According to ML-r²SCAN, a (110) slab of PoS2 [Pbcn] has a valence band maximum below the vacuum level of 5.78 eV.

According to ML-r²SCAN, LiNbOsAl [F-43m] has an E_form of -0.36 eV atom⁻¹.

According to an ML model of a dielectric-dependent hybrid + spin-orbit coupling, the SrTi0.75Ge0.25O3/KTaO3 interface, pseudomorphic on LaScO3(001) (remark: this method failed a lab check) has a valence band lineup (SrTi0.75Ge0.25O3 measured from KTaO3) of 0.32 eV.

At the ML-r2SCAN+rVV10 level, Fm-3m Al(110) on P42/mnm PtO2(100) (remark: this method failed a lab check) shows a work of separation W_sep of 4.93 J/m^2.

According to ML-r²SCAN, Cs2KAsBr6 [Fm-3m] has a B_0 of 15.8 GPa.

At the ML-HSE06 level, CuZn2AlSe4 [Pmn21] shows a predicted bandgap of 2.34 eV.

According to ML-r2SCAN+rVV10, CaNb2O4(100) with a MgGeAs2(110) overlayer (remark: this method failed a lab check) has a work of separation W_sep of 1.16 J/m^2.

According to ML-r²SCAN, K4Ca2HfZrH16 [P43] has an effective mass of electrons of 1.59 m₀.

According to ML-r²SCAN, ZrB2/Ge(100) has an interfacial energy γ of 1.84 J/m^2.

At the ML-r²SCAN level, Th2SnOTe [I-4m2] shows a predicted bandgap of 0.00 eV.

According to ML-r2SCAN+U, Cs2Ga2VO5(PO4) [C2/m] has a shear elastic modulus of 19.5 GPa.

According to ML-HSE06, Ho6Te2Se6O [Immm] (remark: 4f levels left out) has a predicted bandgap of 1.67 eV.

At the ML-r2SCAN+rVV10 level, P42/mnm RuO2(101) on Pbcn W2C(111) (remark: this method failed a lab check) shows a work of separation W_sep of 3.87 J/m^2.

According to ML-r²SCAN, RbCuF4 [P2_1/c] has an effective mass of electrons of 4.5 m₀.

At the ML-r²SCAN level, amorphous P2O5-TiO2-SiO2 (molar ratio 46:38:16.1) (remark: a learned potential made the glass) shows a static dielectric constant of 8.1.

At the ML-r²SCAN level, AuGaSiO5 [C2/m] shows an effective mass of electrons of 2.21 m₀.